Estimates, from a fitted model

Columns: ML-estimated lattice thermal conductivity [W/m·K]; ML-estimated thermal conductivity k [W/(m K)]; ML-estimated polycrystalline bulk modulus [GPa]; ML-estimated Debye temperature θ_D [K]
IrPdSb6 (space group Im-3), 2.2 2.55 93 223
EuTeSb2, 1.2 1.50 37.3 180
Nb0.25Ta0.75CoSn, 7.3 7.2 160 364
Nb0.68Ta0.17SbNi, 3.2 4.56 130 301
CuIn0.64Al0.36Te2, 3.9 2.57 46.6 205
Sr2.92Nd1.08Bi3 (space group I-43d), 1.2 0.93 39.0 175
Cd2CeTe4, 0.9 0.83 32.3 160
SiBSe3, 4.7 3.74 34.4 230
NaP2S6Tm (space group P-1), 1.1 1.15 33.7 241
Mg0.94Al2Hg0.06S4 (space group Pnma), 3.4 2.00 70 422
Ag3Cr3GaLiSe8, 0.62 0.53 58 209
BiPtRu, 2.5 8.5 169 201
Ag2GeS4Zn, 0.70 0.74 62 254
AgSi2, 3.5 10.7 87 350
NaMo6Br12.35Cl0.65 (space group P-1), 0.76 0.79 18.0 139
Ag2Eu2Ge2Ho2Si, 2.0 1.30 64 231